ZnBe4Te5 in Cmc21 by ML-r²SCAN -> electronic permittivity by r2SCAN 7.02
Lu3HfAs2F7 in R3m by ML-r²SCAN -> electronic permittivity 6.85
AsPO5 in P212121 by ML-r²SCAN -> electronic permittivity 3.11
Hf3Ca2O8 in No. 12 by ML-r²SCAN -> electronic permittivity 3.61
CrCs2Te3O12 in No. 166 by ML-HSE -> electronic permittivity 4.01
ordered Rb0.5Na0.5SrSiHO4 in No. 2 by ML-r²SCAN -> electronic permittivity 2.65
IrFr3H6 in No. 225 by ML-HSE -> electronic permittivity 3.36
cubic barium calcium tungstate by ML-HSE -> electronic permittivity 3.96
La2O4 in No. 12 by ML-HSE -> electronic permittivity 3.78
RbTlZnTe4Pd in No. 14 by ML-r²SCAN -> electronic permittivity 12.1
Na2Ge2O3 in No. 199 by ML-HSE06, on the structure from r2SCAN+U -> electronic permittivity in HSE06 4.22
Fe7Cd2U8MgSr14O48 in No. 225 by ML-r2SCAN+U and HSE06 -> electronic permittivity 4.36
K2AsC2 in P-3m1 by ML-r²SCAN -> electronic permittivity 4.13
Cs6K2HfSn3O12 in Cc by ML-r²SCAN -> electronic permittivity 3.03
Cr2GaRbO8 in No. 12 by ML-r2SCAN and HSE06 -> electronic permittivity 3.13
AlGaZnS4 in No. 82 by ML-HSE -> electronic permittivity 4.91
PtHfTiO6 in P1 by ML-HSE -> electronic permittivity 5.67
ordered Zr0.5Ti0.5Ge2O6 in No. 162 by ML-r²SCAN -> electronic permittivity by r2SCAN 4.76
SSe4 in No. 9 by ML-HSE -> electronic permittivity 5.95
CdZnP2S in No. 2 by ML-r²SCAN -> electronic permittivity 8.0
Sn2O5Mo in No. 12 by ML-HSE -> electronic permittivity 4.49
Th3Ca5O12F in No. 2 by ML-HSE -> electronic permittivity 3.46
VSbO5 in No. 15 by ML-r²SCAN -> electronic permittivity by r2SCAN 4.03
NiH4Br3N in No. 8 by ML-r2SCAN+U+rVV10 and HSE06 -> electronic permittivity 3.59
PtIn6Tl2O8 in Fm-3m by ML-HSE -> electronic permittivity 6.69
Ba3CaSc2Ta2O12 in Pn-3m by ML-HSEsol -> electronic permittivity 4.22
ZnH2 in P42/mnm by ML-r²SCAN -> electronic permittivity by r2SCAN 5.07
In3Mg3RhSi2O9 in R3m by ML-r2SCANh -> electronic permittivity 5.00
MgTiTeO6 in P312 by ML-HSE -> electronic permittivity 3.89
Ag4Si3O8 in No. 14 by ML-HSE06, on the structure from r2SCAN+U -> electronic permittivity 3.30
PbTl3Rb3O8 in No. 2 by ML-r²SCAN -> electronic permittivity 4.54
ZrAg3TeI5 in No. 8 by ML-r2SCAN and r2SCAN+rVV10 -> electronic permittivity 6.29